ML estimates (not calculations):

ML-RPBE predicts that the orthorhombic CaRh2S4(130) surface (space group Cmcm) has an adsorption energy of atomic hydrogen at the GGA-RPBE level of -0.2 eV.
an ML model of the study of adsorption in HSE06+D4 (starting from r2SCAN's structures) predicts that the hexagonal Na4Ta9Zn3W3N17(10-11) surface (space group P63/mmc) has a S* adsorption energy ΔE_ads (hybrid DFT, HSE06+D4) of -3.0 eV.
ML-RPBE gives the orthorhombic BaSr10Ca2(112) surface (space group Fmmm) an adsorption energy of atomic nitrogen at the GGA-RPBE level of -1.2 eV.
ML-RPBE predicts that the (001) surface of Fe5N (space group C2/m) has an adsorption energy of atomic nitrogen at the GGA-RPBE level of -0.5 eV.
an ML model of the study of adsorption in HSE06+D4 (starting from r2SCAN's structures) predicts that the cubic AgPt(111) surface (space group Pm-3m) has a H* adsorption energy ΔE_ads (hybrid DFT, HSE06+D4) of -0.8 eV.
ML-r²SCAN gives the tetragonal Hf2Ir3Zn(110) surface (space group P4mm) a DFT-r2SCAN adsorption energy of atomic oxygen of -1.4 eV.
an ML model of the study of adsorption in HSE06+D4 (starting from r2SCAN's structures) predicts that the triclinic YGa3O6(100) surface (space group P-1) has a HSE06-D4 adsorption energy of CO of -0.2 eV.
ML-RPBE gives the hexagonal Ta2TiS2(10-10) surface (space group P-6) an adsorption energy of atomic sulfur at the GGA-RPBE level of -2.6 eV.
an ML model of the study of adsorption in HSE06+D4 (starting from r2SCAN's structures) gives the rhombohedral Hf3NH4(0001) surface (space group R-3m) a S* adsorption energy ΔE_ads (hybrid DFT, HSE06+D4) of -2.4 eV.
an ML model of the study of adsorption in HSE06 (starting from r2SCAN+rVV10's structures) predicts that the tetragonal YPdSb2(101) surface (space group P4/nmm) has a HSE06-calculated sulfur adsorption energy ΔE_S of -1.5 eV.
ML-RPBE gives the tetragonal Sc5GaSn2(100) surface (space group I4/mcm) an adsorption energy of atomic sulfur at the GGA-RPBE level of -3.6 eV.
an ML model of the study of adsorption in HSE06+D4 (starting from r2SCAN's structures) gives the cubic Ti3SiN4(211) surface (space group Pm-3m) a H* adsorption energy ΔE_ads (hybrid DFT, HSE06+D4) of -0.8 eV.
ML-RPBE predicts that the (0001) surface of Ca2Pd7 (space group R-3m) has an adsorption energy of atomic hydrogen at the GGA-RPBE level of -0.5 eV.
an ML model of the study of adsorption in HSE06 (starting from r2SCAN's structures) gives the rhombohedral Dy5S4(10-110) surface (space group R-3m) an energy of adsorption of OH from the Heyd–Scuseria–Ernzerhof (HSE06) functional of -2.3 eV.
an ML model of the study of adsorption in HSE06 (starting from r2SCAN+rVV10's structures) predicts that the rhombohedral Ba3Sc4O9(11-20) surface (space group R-3c) has an energy of adsorption of CO from the Heyd–Scuseria–Ernzerhof (HSE06) functional of -0.8 eV.
ML-RPBE gives the monoclinic Ti9Al2ZnC6(101) surface (space group P2) an adsorption energy of atomic chlorine at the GGA-RPBE level of -2.3 eV.
an ML model of the study of adsorption in HSE06+D4 (starting from r2SCAN's structures) predicts that the monoclinic Li5Ge7(201) surface (space group C2/m) has a S* adsorption energy ΔE_ads (hybrid DFT, HSE06+D4) of -1.4 eV.
ML-r²SCAN predicts that the orthorhombic NiRh4Ga3(011) surface (space group Pmmm) has a DFT-r2SCAN adsorption energy of atomic fluorine of -0.6 eV.
ML-r²SCAN gives the cubic Zr3Ni3C(111) surface (space group Fd-3m) a DFT-r2SCAN adsorption energy of atomic hydrogen of -1.1 eV.
ML-RPBE gives the hexagonal LuPd2(11-21) surface (space group P6422) an adsorption energy of atomic hydrogen at the GGA-RPBE level of -0.4 eV.
ML-r²SCAN gives the tetragonal Ca3PrAu4(100) surface (space group I4/mmm) a *OH adsorption energy ΔE from r2SCAN of -2.0 eV.
ML-RPBE predicts that the tetragonal LaNi6Ge2(001) surface (space group P4/mmm) has an adsorption energy of atomic chlorine at the GGA-RPBE level of -2.3 eV.
ML-RPBE predicts that the orthorhombic SrPtGe2(100) surface (space group Cmcm) has an adsorption energy of atomic hydrogen at the GGA-RPBE level of -0.1 eV.
ML-RPBE predicts that the (100) surface of BaSr4Sn12 (space group Im-3) has an adsorption energy of atomic hydrogen at the GGA-RPBE level of 0.1 eV.